Formula  Symmetry  System  Functional  Remark  Result
Na3Si2Sn3WN7  No. 26  -  ML-r²SCAN  -  mean electron mass 0.6 electron masses
Al5CuSe4S4  No. 34  -  ML-r²SCAN and HSE06  -  static permittivity 7
two-layer TcTe2  -  -  ML-r²SCAN+rVV10  this method failed a lab check  work of separation 0.33 J/m²
Ag8PbMg16CaGa6S32  No. 111  carriers: electrons  ML-HSE06 with spin-orbit coupling where it matters, over all directions  -  mean electron mass 0.4 electron masses